Compound & Symmetry & System & Method & Remark & Result \\
\hline
RhCoAl & Cmcm, orthorhombic & - & ML-r²SCAN & - & elastic stiffness constant C44 118.0 GPa \\
Y3FeP4 & Pm, monoclinic & - & ML-r²SCAN & - & transport spin polarization Pt 7 % \\
Ba4CaNi & F-43m & - & ML-r²SCAN & - & ρλ 64.3 ×10⁻¹⁶ Ω m² \\
Y4CBi2 & I4/mmm, tetragonal & - & ML-r²SCAN+rVV10 & - & wavelength of the reflectance dip 634 nm \\
Ti4O7 & P-1 & - & ML-r²SCAN+U shifted to the HSE06 gap & - & birefringence in the long-wavelength limit 0.36 \\
Zn3TeS2 & Cc & Si on S's site & ML-r²SCAN with HSE06 band edges & further charges may be stable & (0/-1) defect level below the bottom of the conduction band 1.64 eV \\
SrNiP2O7 & C2/m, monoclinic & - & ML-r²SCAN & - & E_coh 5.59 eV/atom \\
ordered CdTe0.2S0.8 & P3m1, trigonal & 300 K & ML-r²SCAN+rVV10 & - & lattice thermal diffusivity 2.59 mm²/s \\
Co2Al9(001) deposited on MgAl2O4(111) & - & - & ML-r²SCAN+rVV10 & - & dipole potential step across the interface 3.65 eV \\
VPd6Sc & P4/mmm, tetragonal & - & ML-r²SCAN & - & elastic stiffness constant C44 99.6 GPa \\
Cr2ScGe & Immm, orthorhombic & - & ML-GGA-PBEsol & - & atomic volume 14.4 Å³ per atom \\
Tl4K3NaBr8 & R-3m & - & ML-r²SCAN with spin–orbit coupling & - & valence-band spin-splitting energy 0.00 meV \\
CdCaSiS4 & P2_1/m, monoclinic & (001) face, from the bulk band edges & ML-HSE & - & electron affinity 2.29 eV \\
CsAgPuSe3 & Cmcm & - & ML-r²SCAN+rVV10 & - & predicted E_gap with SO coupling 0.18 eV \\
LuGa3N4 & Cm, monoclinic & (010) face, from the bulk band edges & ML-HSE & - & electron affinity 2.43 eV \\
AgBi5P4O18 & Cm, monoclinic & - & ML-r²SCAN shifted to the HSE06 gap & - & birefringence in the long-wavelength limit 0.039 \\